Estimates, from a fitted model

Columns: ML-estimated Poisson ratio; ML-estimated thermal conductivity [W/(m K)]; ML-estimated Debye θ [K]; ML-estimated volume per atom V₀ [Å³/atom]; ML-estimated hardness [GPa]
SrGd₂Sc₂O₇ is 0.27, 1.85, 482, 13.31, 8.6
TlCl₃ is 0.30, 0.77, 123, 28.7, 0.464
ordered Cs₀.₆Rb₀.₄I is 0.28, 0.82, 115, 48.7, 0.153
Y0.05Zn2.95Bi0.5Sb1.5 is 0.34, 1.27, 187, 24.0, 1.46